ML-r2SCAN with hybrid band edges predicts that the amorphous Al₀.₉Ti₀.₁O₁.₅₅–ML WSe₂ interface (remark: a learned potential made the glass; this method failed a lab check) has a ΔEc (insulator relative to the semiconductor) of 1.04 eV.
ML-r2SCAN with hybrid band edges predicts that the amorphous Lu₀.₇C₀.₃O₁.₆₅–ML MoTe₂ interface (remark: a learned potential made the glass; this method failed a lab check) has a ΔEc (insulator relative to the semiconductor) of 2.49 eV.
ML-r2SCAN with hybrid band edges predicts that the amorphous P₀.₇Si₀.₃O₁.₆₅–GaN interface (remark: a learned potential made the glass; this method failed a lab check) has a ΔEc (insulator relative to the semiconductor) of 4.67 eV.
ML-r2SCAN with hybrid band edges gives the amorphous Hf₀.₇Sn₀.₃O₂–4H-SiC interface (remark: a learned potential made the glass; this method failed a lab check) a ΔEc (insulator relative to the semiconductor) of -0.18 eV.
ML-r2SCAN with hybrid band edges gives the amorphous Pr₀.₈Al₀.₂O₁.₅–ML MoSe₂ interface (remark: a learned potential made the glass; this method failed a lab check; 4f levels left out) a ΔEc (insulator relative to the semiconductor) of 3.20 eV.
ML-r2SCAN with hybrid band edges gives amorphous Hf0.6P0.4O2.2 on 4H-SiC (remark: a learned potential made the glass; this method failed a lab check) a ΔEc (insulator relative to the semiconductor) of 2.17 eV.
ML-r2SCAN with hybrid band edges gives amorphous La0.6Zr0.4O1.24N0.31 on Ge (remark: a learned potential made the glass; this method failed a lab check) a ΔEc (insulator relative to the semiconductor) of 2.12 eV.
ML-r2SCAN with hybrid band edges gives the amorphous Ho₂O₃–Ge interface (remark: a learned potential made the glass; this method failed a lab check; 4f levels left out) a ΔEc (insulator relative to the semiconductor) of 2.42 eV.
ML-r2SCAN with hybrid band edges predicts that the amorphous Zn₂Dy₂O₅–4H-SiC interface (remark: a learned potential made the glass; this method failed a lab check; 4f levels left out) has a ΔEc (insulator relative to the semiconductor) of -0.92 eV.
ML-r2SCAN with hybrid band edges predicts that the amorphous Al₀.₅Sn₀.₅O₁.₅N₀.₁₇–ML MoS₂ interface (remark: a learned potential made the glass; this method failed a lab check) has a ΔEc (insulator relative to the semiconductor) of -0.10 eV.
ML-r2SCAN with hybrid band edges predicts that amorphous Hf0.7Ge0.3O2 on InGaP2 (remark: a learned potential made the glass; this method failed a lab check) has a ΔEc (insulator relative to the semiconductor) of 1.84 eV.
ML-r2SCAN with hybrid band edges gives amorphous Ga0.7La0.3O1.5 on 4H-SiC (remark: a learned potential made the glass; this method failed a lab check) a ΔEc (insulator relative to the semiconductor) of -0.32 eV.
ML-r2SCAN with hybrid band edges gives amorphous Hf0.7Sn0.3O2 on GaN (remark: a learned potential made the glass; this method failed a lab check) a ΔEc (insulator relative to the semiconductor) of 0.61 eV.
ML-r2SCAN with hybrid band edges gives amorphous Zr0.6Sr0.4O1.6 on 4H-SiC (remark: a learned potential made the glass; this method failed a lab check) a ΔEc (insulator relative to the semiconductor) of 0.24 eV.
ML-r2SCAN with hybrid band edges gives amorphous Si0.8Ge0.2O1.1N0.47 on Si (remark: a learned potential made the glass; this method failed a lab check) a ΔEc (insulator relative to the semiconductor) of 2.02 eV.
ML-r2SCAN with hybrid band edges gives the amorphous Al₀.₇Si₀.₃ON₀.₄₃–GaN interface (remark: a learned potential made the glass; this method failed a lab check) a ΔEc (insulator relative to the semiconductor) of 2.58 eV.